Surrogate-model predictions

bixbyite indium sesquioxide (Ia-3), Sc_In–Sc_In; surrogate HSE06; binding energy of the complex (> 0 is attractive) for E_F at midgap: 0.04 eV
indium gallium zinc oxide (P2/m), Fe_Zn–Mg_In, ordered alloy; ML-HSE06 (remark: shallow levels aren't counted); ε(0/-1) − E_v: 2.55 eV
3C-carborundum, B_C–Zn_C; ML-estimated HSE06; binding energy of the complex (> 0 is attractive) for E_F at the VBM: 1.12 eV
fcc aluminium (Fm-3m), Al-vacancy-assisted migration of Al-site Hf; surrogate r2SCAN; migration barrier: 1.6 eV
β-trisilicon tetranitride, La_Si–Ti_Si; surrogate HSE06 (remark: shallow levels aren't counted); ε(-2/-3) − E_v: 5.72 eV
wurtzite gallium(III) nitride, Na_Ga–Ni_i; ML-predicted HSE06 (remark: shallow levels aren't counted); ε(0/-1) − E_v: 1.83 eV
rutile SnO2 (P42/mnm), Mo on Sn's site next to Nb on Sn's site; surrogate HSE06; binding energy of the complex (> 0 is attractive) for (Mo_Sn–Nb_Sn)⁺² formed from Mo_Sn⁺¹ + Nb_Sn⁺¹: -0.2 eV
HfZrO4 (Pc), C on Hf's site next to Ti on Hf's site, an ordered alloy; surrogate HSE06; binding energy of the complex (> 0 is attractive) for neutral defects: 0.56 eV
zinc blende gallium(III) antimonide (F-43m), V_Sb–N_i; estimated HSE06; binding energy of the complex (> 0 is attractive) for E_F at the CBM: 1.36 eV
zinc blende gallium(III) arsenide (F-43m), As-vacancy-assisted migration of As-site Te, net charge +4; estimated r2SCAN; migration barrier: 2.25 eV
magnesia (Fm-3m), I_O–Zn_Mg; ML-predicted HSE06; binding energy of the complex (> 0 is attractive) for (I_O–Zn_Mg)⁺² formed from I_O⁺¹ + Zn_Mg⁺¹: 0.57 eV
cubic diamond (carbon), Au_C–Ti_C; ML-HSE06 (remark: shallow levels aren't counted); ε(+2/+1) − E_v: 0.09 eV